Surrogate-model predictions for known or invented materials.

ML-r²SCAN+U and HSE06 run on monoclinic Li₈MnNiW₂O₁₂ (Cm) finished: highest LO frequency of the IR-active modes = 830 cm⁻¹
ML-r²SCAN run on hexagonal lanthanum niobium nickel silicide LaNbNi₂Si₂ (P6̄m2) finished: hyperbolic bandwidth = 0.000 eV
ML-r²SCAN run on trigonal Ca-Cu-Ga-Al compound Ca₂Cu₄GaAl₃ (P3) finished: TD = 310 K
ML-r²SCAN run on orthorhombic Y-Al-Ga-Pd compound Y₉Al₃Ga₁₄Pd₁₂ (Aem2) finished: K/G = 2.22
ML-r²SCAN run on tetragonal Mn-Ni-Ir-Al compound Mn₄NiIrAl₂ (P4̄m2) finished: largest principal plasma frequency = 3.62 eV
ML-r²SCAN run on orthorhombic Ba-Mg-Nb-Sn compound BaMg₃Nb₃Sn₆ (Immm) finished: largest principal plasma frequency = 2.74 eV
ML-r²SCAN shifted to the HSE06 gap with spin–orbit coupling run on orthorhombic Rb₂CeGeSO₈ (Pbcm) finished: ideal solar cell efficiency for a 0.5 μm thick absorber with direct absorption only = 2.5 %
ML-r²SCAN run on triclinic Nb₉Al₂Si₈Ni₃W₂ (P1) finished: transverse elastic wave velocity vt = 3.91 km s⁻¹
ML-r²SCAN+rVV10 run on trigonal La-Sn-Mo compound La₆Sn₂Mo (P3̄m1) finished: mean ε2 over 800–2500 nm (interband only, no Drude term) = 34.7
ML-r²SCAN run on tetragonal Mg-Ir-Au compound Mg₂IrAu (P4/mmm) finished: ħω of the lowest plasmon = 14.7 eV
ML-r²SCAN run on orthorhombic Ca-Pt-Ga compound Ca₂Pt₂Ga (Immm) finished: cohesive energy Ec including the spin-orbit interaction = 4.44 eV/atom
ML-r²SCAN run on LiCaBN2 (P42/nmc) finished: speed of longitudinal sound waves = 7.91 km s⁻¹